Surrogate-model predictions

surrogate r²SCAN+rVV10 run on P4/mbm Nb3Si2(110) on Pnma Bi2S3(100) (remark: this method failed a lab check: work of separation) finished: interfacial work of separation = 2.41 J m⁻²
surrogate r²SCAN+rVV10 run on Ir(110) on top of CoSi(110) finished: interfacial work of separation = 4.5 J m⁻²
surrogate r²SCAN+rVV10 run on PdCu₃(110) on top of Ca₂SiO₄(010) (remark: this method failed a lab check: work of separation) finished: interfacial work of separation = 1.24 J m⁻²
surrogate r²SCAN+rVV10 run on Fm-3m SrO(100) on Pnma GeS(100) finished: interfacial work of separation = 0.62 J m⁻²
surrogate r²SCAN+rVV10 run on Hf₃AlN(001) on top of Cu₆Sn₅(110) finished: interfacial work of separation = 2.58 J m⁻²
surrogate r²SCAN+rVV10 run on CuAu(101) on V2O5(001) (shcherbinaite structure) (remark: this method failed a lab check: a work of adhesion's change between two substrates) finished: interfacial work of separation = 0.67 J m⁻²
surrogate r²SCAN+rVV10 run on TiGa₃(001) on top of rhombohedral GeTe(112̄0) (remark: this method failed a lab check: work of separation) finished: interfacial work of separation = 1.31 J m⁻²
surrogate r²SCAN+rVV10 run on CoAl(110)/Si-terminated CoSi(111) (remark: this method has passed no lab check, and failed one on pairs that react) finished: interfacial work of separation = 3.74 J m⁻²
surrogate r²SCAN+rVV10 run on MnAs(101̄1) on top of MgS(100) (remark: this method failed a lab check: work of separation) finished: interfacial work of separation = 0.54 J m⁻²
surrogate r²SCAN+rVV10 run on Cu(100) on top of NiCl₂(0001) (remark: this method failed a lab check: work of separation) finished: interfacial work of separation = 0.37 J m⁻²
surrogate r²SCAN+rVV10 run on I4/m Hf5Te4(100) on P42/mnm RuO2(110) finished: interfacial work of separation = 2.66 J m⁻²
surrogate r²SCAN+rVV10 run on NiAl(110) on N-ended MoN(11−20) (δ-MoN structure) (remark: this method has passed no lab check, and failed one on pairs that react) finished: interfacial work of separation = 1.63 J m⁻²
surrogate r²SCAN+rVV10 run on AgMg(110)/LiTaO₃(112̄0) (remark: this method failed a lab check: a work of adhesion's change between two substrates) finished: interfacial work of separation = 1.33 J m⁻²
surrogate r²SCAN+rVV10 run on R-3m NaErS2(10-14) on P-3m1 MgBr2(0001) finished: interfacial work of separation = 0.22 J m⁻²
surrogate r²SCAN+rVV10 run on Ti₃Al(0001) on top of LuPO₄(110) (remark: this method failed a lab check: work of separation) finished: interfacial work of separation = 1.76 J m⁻²
surrogate r²SCAN+rVV10 run on tetragonal PbTiO₃(100) on top of Sb₂Se₃(101) finished: interfacial work of separation = 0.47 J m⁻²
surrogate r²SCAN+rVV10 run on GaSb(110) on top of SnTe(110) finished: interfacial work of separation = 0.77 J m⁻²
surrogate r²SCAN+rVV10 run on Ni₃Si(111) on top of Ta₂Ni(110) finished: interfacial work of separation = 5.4 J m⁻²
surrogate r²SCAN+rVV10 run on I-42d MgGeP2(110) on P42/mbc SeO2(100) finished: interfacial work of separation = 0.58 J m⁻²
surrogate r²SCAN+rVV10 run on YCu₅(0001) on top of TaSi₂(0001) finished: interfacial work of separation = 4.37 J m⁻²
surrogate r²SCAN+rVV10 run on ilmenite-type CaSnO₃(0001) on top of MgB₉N(0001) finished: interfacial work of separation = 0.94 J m⁻²
surrogate r²SCAN+rVV10 run on Cu₃Au(100) on top of MgO(100) (remark: this method failed a lab check: work of separation) finished: interfacial work of separation = 0.84 J m⁻²
surrogate r²SCAN+rVV10 run on ScAlO₃(001) on top of InP(110) finished: interfacial work of separation = 0.71 J m⁻²
surrogate r²SCAN+rVV10 run on Ta(110) on top of InS(100) (remark: this method failed a lab check: work of separation) finished: interfacial work of separation = 2.9 J m⁻²
surrogate r²SCAN+rVV10 run on Bi₂Ru₂O₇(111) on top of Pr(0001) finished: interfacial work of separation = 4.62 J m⁻²
surrogate r²SCAN+rVV10 run on Co₂FeAl(111) on top of Ti₂O₃(0001) finished: interfacial work of separation = 2.72 J m⁻²
surrogate r²SCAN+rVV10 run on Zr(0001)/SrSnO₃(001) (remark: this method failed a lab check: a work of adhesion's change between two substrates) finished: interfacial work of separation = 4.63 J m⁻²
surrogate r²SCAN+rVV10 run on Pm-3m ThRh3(100) on P21/m HfSe3(001) (remark: this method failed a lab check: work of separation) finished: interfacial work of separation = 2.13 J m⁻²
surrogate r²SCAN+rVV10 run on P-31m Ta2N(10-10) on Pnma Ca2Sn(100) (remark: this method failed a lab check: work of separation) finished: interfacial work of separation = 1.96 J m⁻²
surrogate r²SCAN+rVV10 run on HfSe₃(001) on top of tetragonal ZrO₂(100) finished: interfacial work of separation = 0.6 J m⁻²
surrogate r²SCAN+rVV10 run on Nb(100) on top of Mo₅Ge₃(100) finished: interfacial work of separation = 3.32 J m⁻²
surrogate r²SCAN+rVV10 run on MgI₂(011̄1) on top of NaF(100) finished: interfacial work of separation = 0.35 J m⁻²